Compound; Theory; Interfacial energy [J/m2]
HfOs on GaN(10-10); ML-r2SCAN meta-GGA; 1.05
c-BN(110) with a Hf overlayer; ML-r2SCAN meta-GGA; 1.33